{"compound": "CrB on AlGaN2(000-1)", "method": "ML-r2SCAN with HSE06 band edges", "remark": "this method failed a lab check", "electron barrier [eV]": 1.29}
{"compound": "NbRh contact on α-Ga2O3(0001)", "method": "ML-r2SCAN with HSE06 band edges", "remark": "this method failed a lab check", "electron barrier [eV]": 0.57}
{"compound": "TaRu contact on cadmium telluride (001)", "method": "ML-r2SCAN with HSE06 band edges", "remark": "this method failed a lab check", "electron barrier [eV]": 0.44}
{"compound": "VPt3 on AlN(0001)", "method": "ML-r2SCAN with HSE06 band edges", "remark": "this method failed a lab check", "electron barrier [eV]": 3.37}
{"compound": "NiZn on Ge(111)", "method": "ML-r2SCAN with HSE06 band edges", "remark": "this method failed a lab check", "electron barrier [eV]": 0.57}
{"compound": "IrO2 on SiGe(001)", "method": "ML-r2SCAN with HSE06 band edges", "remark": "this method failed a lab check", "electron barrier [eV]": 0.73}
{"compound": "Y2Au contact on 6H-SiC(0001)", "method": "ML-r2SCAN with HSE06 band edges", "remark": "this method failed a lab check", "electron barrier [eV]": 0.97}
{"compound": "SnP3 on Ge(111)", "method": "ML-r2SCAN with HSE06 band edges", "remark": "this method failed a lab check", "electron barrier [eV]": 0.42}